Machine-learning estimates for materials that may not exist (not simulated directly).

[ML-DFT-r2SCAN] LaTiVO₆ (P3, trigonal): band gap pressure coefficient = -5 meV/GPa
[ML-r²SCAN+U] ZrV₂O₆ (I4/mmm, tetragonal): band gap pressure coefficient = -8 meV/GPa